These calculated values have been blurred a little, so none is exact

approximate hybrid DFT (HSE06) run on wurtzite AlN (space group P6_3mc, #186), complex formed by H at an interstitial site and a Ga dopant on an Al site finished: binding energy for Ga_Al^{0} + H_i^{-} ⇌ (Ga_Al–H_i)^{-} (> 0 is attractive) = 0.08 eV
approximate hybrid DFT (HSE06) run on tetragonal GeO2, complex formed by a Si dopant on a Ge site and a Ga dopant on a Ge site finished: binding energy for Ga_Ge^{0} + Si_Ge^{0} + h⁺ ⇌ (Ga_Ge–Si_Ge)^{+} (> 0 is attractive) = -0.15 eV